Estimates for ideal, clean interfaces

Calculations on F-43m ScAuSn(100) on P4/nmm AgLaOS(001) with ML-predicted r²SCAN+rVV10 yield a work of separation (WoS) of 1.73 J/m².